Estimated by a model fitted to DFT

Formula, Functional, Remark, Work of interfacial separation [J/m2]
Fd-3m YPt2(110) on Pnma NdRhO3(100), estimated r2SCAN+rVV10, this method failed a lab check: work of separation, 3.51
cubic La(111)/hexagonal ZnS(10-10), estimated r2SCAN+rVV10, this method failed a lab check: work of separation, 1.95
rhombohedral LaAlO3(11-20)/BaF2(111), estimated r2SCAN+rVV10, -, 0.98
I4/mmm ZrAl3(101) on P63/m Ti3Se4(10-10), estimated r2SCAN+rVV10, -, 1.71
CuAl(10-1)/Co2MnSi(211), estimated r2SCAN+rVV10, -, 3.91
Zr5Si3(10-10)/RbHoO2(10-11), estimated r2SCAN+rVV10, this method failed a lab check: work of separation, 1.49
I4/mcm W5Si3(110) on P213 PdGa(110), estimated r2SCAN+rVV10, -, 3.6
TiTc(110)/TiO2(110) [P4_2/mnm], estimated r2SCAN+rVV10, this method failed a lab check: work of separation, 2.28